Machine-learned estimates follow: all values approximate what the named method would give, and none is a calculation or measurement. Some random noise has been added.

With exchange and correlation described by estimated HSE06, the binding energy (energy released when two neutral defects form a neutral pair) for the first-neighbour pair formed by W at an interstitial site and the Pt-on-Sn substitution in SnO (P4/nmm) is 3.02 eV.
Within estimated r2SCAN, the work of separation for Re(0001) on tetragonal zirconia-type HfO2(101) with O impurities at 1.1e15 cm⁻² where the two meet (remark: not checked against measurements) comes to 0.7 J/m2.
Property: defect-pair binding energy; system: a single P atom replacing B immediately neighbouring a single Bi atom replacing N in cubic BN (remark: all defects neutral); estimated HSE06 value: -1.6 eV.
The predicted total binding energy (fully separated minus clustered, neutral charge states throughout) for the vacancy-dopant cluster Te3BeV in Si, using estimated HSE06, is about 10.5 eV.
The table lists the estimated HSE06 incremental interstitial binding energy for an extra Fe atom between lattice sites trapped by a vacancy whose nearest neighbours include four Se in silicon (remark: all defects neutral) as 1.1 eV.
The estimated HSE06 functional places the neutral-pair binding energy for the first-neighbour pair formed by a substitutional P atom and an interstitial Ag atom in Si at 0.1 eV.
Estimated r2SCAN | the Ca (fcc)/Ge(001) interface with Al at an interstitial site (remark: an idealized interface) | interfacial dopant segregation energy | about -3.24 eV
Checked the estimated HSE06 pair binding energy (energy of the isolated neutral defects minus that of the neutral pair) for the Al_i defect and Na on the Ge sublattice in adjacent positions in the SiGe (F-43m) lattice and got 4.8 eV.
The predicted relaxed film-substrate work of separation for an overlayer of Os(0001) on PbF2(110) (fluorite structure) with B at an areal density of 11.2 nm^-2 at the buried interface (remark: this method failed a lab check: a work of adhesion's change between two substrates), using estimated r2SCAN+rVV10, is about 1.56 J/m².
Our estimated r2SCAN estimate of the interfacial segregation energy (energy at the preferred interface site, taking the semiconductor interior as zero) for a single Zr interstitial at the boundary between SiGe(110) and a film of VIr3 (remark: an idealized interface) is about -2.4 eV.
If you need the interfacial dopant segregation energy for the Sn_Si substitutional defect located at the Si(110)/CuTe (relaxed from COD 1526237) boundary (remark: an idealized interface), estimated r2SCAN gives -0.21 eV.
The estimated HSE06 prediction for the neutral binding energy (referenced to the two isolated neutral defects, positive if pairing is favoured) of the 1NN complex of Sn at a site normally held by Si with Se substituting for N in Si3N4 (P63/m) is 1.20 eV.
Applied to the 1NN complex of the Si monovacancy with one Pd atom in place of a host Si atom in Si2N2O (Cmc21), estimated HSE06 gives the binding energy (neutral pair relative to its separate neutral parts, positive if bound) as 3.6 eV.
For the segregation energy (minimum dopant energy over interface sites minus its energy within the semiconductor) for the C_Ge substitutional defect at an interface site in the Pt/Ge(001) stack (remark: an idealized interface), the estimated r2SCAN value is -1.0 eV.
Estimated neutral binding energy (referenced to the two isolated neutral defects, positive if pairing is favoured) for GaN with a single C interstitial sitting right next to B at a site normally held by Ga (estimated HSE06): 2.0 eV.
Method: estimated r2SCAN+rVV10; property: relaxed interfacial work of separation; structure: Rh(111) on BeAl2O4(100) (olivine structure) with B at a dose of 7.3e14 cm^-2 where the two meet (remark: this method failed a lab check: a work of adhesion's change between two substrates); value: 2.65 J/m².
The estimated r2SCAN+rVV10 functional places the interfacial work of separation for Nb(110) on rock salt-type LiF(110) with S at an areal density of 3.0 nm^-2 trapped beneath the film (remark: this method failed a lab check: a work of adhesion's change between two substrates) at 0.6 J/m2.
